These calculated values have been blurred a little, so none is exact

formula  symmetry  system  theory  remark  result
wurtzite AlN  P63mc  first-neighbour pair formed by an empty Al lattice site and the Hf_Al substitutional defect  approximate HSE06  v_Al can rearrange into a lower defect  pair binding energy at total charge -2 1.94 eV
monoclinic HfO2  -  Cu_i defect and one La atom in place of a host Hf atom on neighbouring sites  approximate HSE06  -  complex binding energy with E_F at the conduction band's bottom -0.02 eV
Hf0.5Zr0.5O2 in hafnia's polar orthorhombic form, with Hf and Zr in alternate (001) planes  -  Ga-on-Hf substitution as a nearest neighbour of a single Mg atom replacing Hf  approximate HSE06  the host may rearrange around Ga_Hf–Mg_Hf(+1); the host may rearrange around Ga_Hf–Mg_Hf(0)  transition level above valence band (+1/0) 0.58 eV
monoclinic ZrO2  P21/c  C atom occupying an O site  approximate HSE06  -  ε(+3/-2) above the valence band maximum 2.43 eV
alpha-Al2O3  R-3c  vacancy on the O sublattice with a vacant O site as its nearest neighbour  approximate HSE06  -  transition level for +1/0 relative to the VBM 4.31 eV
α-quartz SiO2  -  As substituting for Si and a single P atom replacing Si on neighbouring sites  approximate HSE06  -  binding energy of the +2 complex -1.3 eV
SiC  F-43m  P_Si-V_Si pair with charge 0, 3C, unpaired electrons: 1  approximate r2SCAN  -  long-range migration barrier (in all three dimensions) 4.49 eV
wurtzite GaN  P63mc  Mn-on-Ga substitution immediately neighbouring the Ge_Ga substitutional defect  approximate HSE06  -  binding energy for E_F pinned at mid-gap 0.55 eV
SnO2  P42/mnm  interstitial Ru diffusion, rutile, charge +2  approximate HSE06  At the highest saddle the closed shell isn't the lowest electronic state; If the spin changes on the way, to 2 unpaired electrons, the barrier in r2SCAN could be as low as 1.88 eV  kinetic barrier to long-range diffusion (in all three dimensions) 2.13 eV
h-BN  P63/mmc  C on the N sublattice directly beside Si occupying one B site  approximate HSE06  C_N–Si_B(-2) may not be converged  transition level above valence band (0/-2) 4.62 eV
wurtzite ZnO  -  Si at a site normally held by Zn paired with one Sn atom in place of a host Zn atom at nearest-neighbour distance  approximate HSE06  -  E_B (neutral) 0.53 eV